{"compound": "a-Si₀.₇₆Mg₀.₁₂Zr₀.₁₂O₀.₅₇₈N₀.₈₆₈", "method": "ML-r2SCAN with HSE06's shift", "remark": "a learned potential made the glass; this method failed a lab check", "predicted Tauc optical gap [eV]": 3.8}
{"compound": "amorphous Hf72Sr20Zr8 oxide", "method": "ML-r2SCAN with HSE06's shift", "remark": "a learned potential made the glass; this method failed a lab check", "predicted Tauc optical gap [eV]": 5.5}
{"compound": "a-Sb₂₃Ge₇Se₇₀", "method": "ML-r2SCAN with HSE06's shift", "remark": "a learned potential made the glass; this method failed a lab check", "predicted Tauc optical gap [eV]": 1.4}
{"compound": "amorphous 65.6ZrO₂-31.8WO₃-2.6La₂O₃ (mol%)", "method": "ML-r2SCAN with HSE06's shift", "remark": "a learned potential made the glass; this method failed a lab check", "predicted Tauc optical gap [eV]": 4.2}